## crystalline WCu–ZrO₂ interface, with 4.5 O/nm² at the interface
ML-DFT (r2SCAN) results
remark: a learned potential made the glass
work of adhesion Wad for rigid separation: 2.99 J/m^2

## Co₃Au–SiO₂ interface
ML-DFT (r2SCAN) results
remark: a learned potential made the glass
work of adhesion Wad for rigid separation: 0.27 J/m^2

## Pd₃Ir–HfO₂ interface
ML-DFT (r2SCAN) results
remark: a learned potential made the glass
work of adhesion Wad for rigid separation: 1.31 J/m^2

## crystalline TiW on amorphous Al2O3
ML-DFT (r2SCAN) results
remark: a learned potential made the glass
work of adhesion Wad for rigid separation: 3.61 J/m^2

## Ti₃Bi–Al₂O₃ interface
ML-DFT (r2SCAN) results
remark: a learned potential made the glass
work of adhesion Wad for rigid separation: 1.08 J/m^2

## Mn₃Ni–HfSiO₄ interface
ML-DFT (r2SCAN) results
remark: a learned potential made the glass
work of adhesion Wad for rigid separation: 1.33 J/m^2

## crystalline Mo₃NbC₄–Al₂O₃ interface
ML-DFT (r2SCAN) results
remark: a learned potential made the glass
work of adhesion Wad for rigid separation: 0.90 J/m^2

## RhSi on amorphous HfSiO4
ML-DFT (r2SCAN) results
remark: a learned potential made the glass
work of adhesion Wad for rigid separation: 0.76 J/m^2

## Fe₃Ag–SiO₂ interface
ML-DFT (r2SCAN) results
remark: a learned potential made the glass
work of adhesion Wad for rigid separation: 0.48 J/m^2

## Ga3Ba on amorphous HfO2
ML-DFT (r2SCAN) results
remark: a learned potential made the glass
work of adhesion Wad for rigid separation: 1.65 J/m^2

## CaRh–HfO₂ interface
ML-DFT (r2SCAN) results
remark: a learned potential made the glass
work of adhesion Wad for rigid separation: 2.67 J/m^2

## crystalline IrW–Al₂O₃ interface
ML-DFT (r2SCAN) results
remark: a learned potential made the glass
work of adhesion Wad for rigid separation: 2.46 J/m^2

## Ta₃Y–ZrO₂ interface
ML-DFT (r2SCAN) results
remark: a learned potential made the glass
work of adhesion Wad for rigid separation: 3.78 J/m^2

## PbIn–HfO₂ interface
ML-DFT (r2SCAN) results
remark: a learned potential made the glass
work of adhesion Wad for rigid separation: 0.33 J/m^2

## crystalline Ca₃W–ZrO₂ interface, with 2 O/nm² at the interface
ML-DFT (r2SCAN) results
remark: a learned potential made the glass
work of adhesion Wad for rigid separation: 3.83 J/m^2

## Y₃Rh–ZrO₂ interface
ML-DFT (r2SCAN) results
remark: a learned potential made the glass
work of adhesion Wad for rigid separation: 4.15 J/m^2

## crystalline Ti₃ScC₄–SiO₂ interface
ML-DFT (r2SCAN) results
remark: a learned potential made the glass
work of adhesion Wad for rigid separation: 2.85 J/m^2

## Re₃Ru–Al₂O₃ interface, with 4.5 O/nm² at the interface
ML-DFT (r2SCAN) results
remark: a learned potential made the glass
work of adhesion Wad for rigid separation: 1.83 J/m^2

## Be₃Sb–Al₂O₃ interface, with 7 O/nm² at the interface
ML-DFT (r2SCAN) results
remark: a learned potential made the glass
work of adhesion Wad for rigid separation: 2.98 J/m^2

## crystalline Ta3Ni on amorphous HfO2
ML-DFT (r2SCAN) results
remark: a learned potential made the glass
work of adhesion Wad for rigid separation: 3.48 J/m^2

## Pd₃Nb–Al₂O₃ interface
ML-DFT (r2SCAN) results
remark: a learned potential made the glass
work of adhesion Wad for rigid separation: 1.31 J/m^2

## largely disordered IrHf on amorphous HfO2
ML-DFT (r2SCAN) results
remark: a learned potential made the glass
work of adhesion Wad for rigid separation: 4.28 J/m^2

## Sn₃W–HfO₂ interface
ML-DFT (r2SCAN) results
remark: a learned potential made the glass
work of adhesion Wad for rigid separation: 0.48 J/m^2

## crystalline PtTiN2 on amorphous Al2O3 with 4.5 O/nm² between them
ML-DFT (r2SCAN) results
remark: a learned potential made the glass
work of adhesion Wad for rigid separation: 3.41 J/m^2

## crystalline Mo₃YN₄–Al₂O₃ interface
ML-DFT (r2SCAN) results
remark: a learned potential made the glass
work of adhesion Wad for rigid separation: 1.76 J/m^2

## crystalline RuC on amorphous HfO2 with 7 O/nm² between them
ML-DFT (r2SCAN) results
remark: a learned potential made the glass
work of adhesion Wad for rigid separation: 2.53 J/m^2

## largely disordered Pd₃Ca–HfSiO₄ interface
ML-DFT (r2SCAN) results
remark: a learned potential made the glass
work of adhesion Wad for rigid separation: 2.05 J/m^2

## Zr3Nb on amorphous ZrO2
ML-DFT (r2SCAN) results
remark: a learned potential made the glass
work of adhesion Wad for rigid separation: 4.14 J/m^2

## crystalline NbN on amorphous HfSiO4
ML-DFT (r2SCAN) results
remark: a learned potential made the glass
work of adhesion Wad for rigid separation: 1.34 J/m^2

## OsPt–SiO₂ interface
ML-DFT (r2SCAN) results
remark: a learned potential made the glass
work of adhesion Wad for rigid separation: 0.45 J/m^2

## Sc₃Hf–HfSiO₄ interface
ML-DFT (r2SCAN) results
remark: a learned potential made the glass
work of adhesion Wad for rigid separation: 3.59 J/m^2

## crystalline Zr3MoN4 on amorphous Al2O3
ML-DFT (r2SCAN) results
remark: a learned potential made the glass
work of adhesion Wad for rigid separation: 1.78 J/m^2